compound, functional, remark, density [g/cm^3]
amorphous Ge0.52Sb0.12Te0.36, ML-r²SCAN+rVV10, a learned potential made the glass, 5.55
amorphous Hf0.72Y0.18Ta0.1O1.96, ML-r²SCAN+rVV10, a learned potential made the glass, 8.68
amorphous Zn74Ti20B6, ML-r2SCAN meta-GGA, a learned potential made the glass, 6.63
amorphous Ni0.39W0.32Y0.24B0.05, ML-r2SCAN meta-GGA, a learned potential made the glass, 10.29
amorphous Ga0.41Zn0.36In0.23O1.32, ML-r²SCAN+rVV10, a learned potential made the glass, 5.75
amorphous Al0.65In0.35O1.5, ML-r²SCAN+rVV10, a learned potential made the glass, 4.60
amorphous Hf0.93P0.07O2.035, ML-r²SCAN+rVV10, a learned potential made the glass, 8.93
amorphous Al0.43Hf0.26Ti0.22Zr0.09O1.785, ML-r²SCAN+rVV10, a learned potential made the glass, 5.53
amorphous Mg53Ti25Fe17Ni5, ML-r2SCAN meta-GGA, a learned potential made the glass, 3.30
amorphous Ga0.72Sn0.11Zn0.09W0.08O1.63, ML-r²SCAN+rVV10, a learned potential made the glass, 5.64
amorphous Pt93Nb7 oxide, ML-r²SCAN+rVV10, a learned potential made the glass, 7.63
amorphous Ti0.58Al0.23W0.19O2.075, ML-r²SCAN+rVV10, a learned potential made the glass, 4.45
amorphous Bi64Ba36 oxynitride with 41% N, ML-r²SCAN+rVV10, a learned potential made the glass, 6.77
amorphous As10Ga18Ge5Te67, ML-r²SCAN+rVV10, a learned potential made the glass, 5.39
amorphous Ti45N32Si23 oxynitride with 10% N, ML-r²SCAN+rVV10, a learned potential made the glass, 3.48
amorphous Mo0.53Lu0.3W0.17, ML-r2SCAN meta-GGA, a learned potential made the glass, 11.92
amorphous Sc0.72Ta0.12Te0.1Zn0.06O1.64, ML-r²SCAN+rVV10, a learned potential made the glass, 4.94
amorphous W44B30Na26 oxide, ML-r²SCAN+rVV10, a learned potential made the glass, 4.46
amorphous Co0.32Ta0.24Si0.11B0.33, ML-r2SCAN meta-GGA, a learned potential made the glass, 10.58
amorphous Hf82Ge18 oxide, ML-r²SCAN+rVV10, a learned potential made the glass, 8.55
amorphous Si0.66Sr0.34O1.66, ML-r²SCAN+rVV10, a learned potential made the glass, 3.18
"amorphous SiHfOxNy (Si:Hf = 95:5, O:N = 5:95)", ML-r²SCAN+rVV10, a learned potential made the glass, 3.43
amorphous Sb37As13Sn40Ge10, ML-r²SCAN+rVV10, a learned potential made the glass, 6.10
"amorphous BaHfAlOxNy (Ba:Hf:Al = 50:42:8, O:N = 66:34)", ML-r²SCAN+rVV10, a learned potential made the glass, 6.69